Approximate values from a learned model for known or invented materials (not simulated directly):

Calculations on the (001) surface of LaIrSe3 in Pnma with an ML model of the study of adsorption in HSE06 (starting from r2SCAN+rVV10's structures) yield a CO adsorption energy (HSE06) of -1.38 eV. Calculations on AlAs0.75P0.25/GaP0.625Sb0.375 on GaAs(110) with ML-HSE06 + SOC (remark: this method failed a lab check) yield a conduction-band offset (second layer minus the first layer) of 0.30 eV. Calculations on a rhombohedral GeTe (11-20)/wurtzite-derived Zn2PN3 (100) heterostructure with ML-r2SCAN+rVV10 with HSE06 band edges yield a valence-band offset (film minus the substrate) of 1.79 eV. With ML-r2SCAN+U+rVV10, we obtain for Cu2NpBr6 in P21/c, #14 a hole effective mass of 7.7 m₀.